Machine-learning estimates, not calculations

When the cubic Ti<sub>2</sub>C(110)/hexagonal Y<sub>5</sub>Si<sub>3</sub>(10-10) interface is calculated with estimated r2SCAN+rVV10, the work of separation is 3.59 J/m².
We ran estimated r2SCAN+rVV10 on the hexagonal ThNi<sub>2</sub>(0001)/tetragonal Ba<sub>2</sub>ZrS<sub>4</sub>(001) interface (remark: this method failed a lab check: work of separation) and found that its work of separation is 1.49 J/m².
When the hexagonal YSF(0001)/rhombohedral RbLuSe<sub>2</sub>(0001) interface is calculated with estimated r2SCAN+rVV10, the work of separation is 1.05 J/m².
We ran estimated r2SCAN+rVV10 on Cr(110) on TeO2(101) (paratellurite structure) (remark: this method failed a lab check: a work of adhesion's change between two substrates) and found that its work of separation is 3.49 J/m².